Estimated by a model fitted to DFT

crystal & space group & case & functional & result \\
\hline
HfO2 & Pca21 & B on Hf's site next to Sc on Hf's site & ML-predicted HSE06 & binding energy of the complex for B$_{Hf}^{1-}$ + Sc$_{Hf}^{1-}$ ⇌ (B$_{Hf}$-Sc$_{Hf}$)$^{2-}$ (positive = bound) 0.02 eV \\
cubic Sc2O3 & Ia-3 & Lu on Sc's site next to Te on O's site & ML-estimated HSE06 & binding energy of the complex for Fermi energy at mid-gap (positive = bound) 0.12 eV \\